Output of a DFT surrogate for known or invented materials (not simulated directly).

compound & symmetry & functional & interband ε2 (1 eV) \\
\hline
SrFe$_2$Si & R$\bar{3}$m, #166 & ML-r2SCAN meta-GGA & 13.7 \\